Wherever a method is named below, the value is a machine-learned estimate of what it would give, not a calculation or measurement. Some random noise has been added.

For the relaxed separation work of the Zn(0001)/Ti-ended Mn5Si3-type Ti5Si3(10-11) stack with an amount of N equivalent to 0.81 ML between the layers (remark: this method has passed no lab check, and failed one on pairs that react), ML-predicted r2SCAN+rVV10 yields 0.4 J/m².
Based on ML-predicted HSE06, the complex binding energy (sum of the two neutral formation energies minus that of the neutral pair) for a defect pair in BeO (P63mc) with Si on the O sublattice next to one Sb atom in place of a host Be atom is estimated at 4.6 eV.
The ML-predicted r2SCAN prediction for the bulk-to-interface segregation energy of one Ge atom in place of a host Si atom at the boundary between Si(110) and a film of Cd (remark: an idealized interface) is -0.2 eV.
In the ML-predicted HSE06 description of a pair of adjacent defects in β-Ga2O3 comprising substitutional Cl on the O site and one Au atom in an interstitial position (remark: all defects neutral), the pair binding energy is 0.6 eV.
Method: ML-predicted r2SCAN+rVV10; property: relaxed film-substrate work of separation; structure: the Ir(001)/rutile-type RuO2(110) boundary decorated with O impurities at 8.9e14 cm⁻² (remark: this method has passed no lab check, and failed one on pairs that react); value: about 0.9 J/m².
In ML-predicted r2SCAN, the segregation energy (negative when the best interface site is more stable than a site inside the semiconductor) associated with a single Ru interstitial sitting between the amorphous Ti0.8Zr0.2O2 film and the Ge(001) surface (remark: an idealized interface; a learned potential made the glass) is 0.28 eV.
